Estimated by a model fitted to DFT

According to ML-estimated DFT-HSE06, Re on Hf's site next to Sc on Hf's site in HfO2 [Pca21] (remark: shallow levels aren't counted) has a transition level above valence band (-2/-3) of 5.1 eV.

At the surrogate DFT-HSE06 level, the Cl_C-Cl_C associate in 4H-SiC shows a binding energy (positive if they attract) (Cl_C(+2) + Cl_C(+2) → Cl_C–Cl_C(+4)) of -0.75 eV.

According to ML-DFT-HSE06, the Cl_O-Ge_Al associate in θ-Al₂O₃ has a binding energy (positive if they attract) (between neutral defects) of 2.95 eV.

According to ML-DFT-HSE06, the Cd_Si-N_Si associate in Si (remark: shallow levels aren't counted) has a transition level above valence band (0/-1) of 0.43 eV.

At the ML-predicted DFT-HSE06 level, the Ge_Ga-Re_Ga associate in GaN (remark: shallow levels aren't counted) shows a transition level below conduction band (+2/+1) of 1.11 eV.

At the ML-DFT-HSE06 level, P on O's site next to interstitial Cr in monoclinic ZrO2 [P21/c] shows a binding energy (positive if they attract) (P_O(-1) + Cr_i(0) → P_O–Cr_i(-1)) of 0.62 eV.

At the ML-DFT-HSE06 level, the In_Zr-W_Hf associate in monoclinic HfZrO₄ [Pc, monoclinic] (ordered alloy) shows a binding energy (positive if they attract) (between neutral defects) of 3.07 eV.